# A fitted model's guesses for possibly hypothetical materials (not first-principles results)

Q: What does ML-DFT (r2SCAN) give for Hf2RuPt intermetallic [I4_1md, #109]?
A: The reflectance (450 nm) is 44.3 %.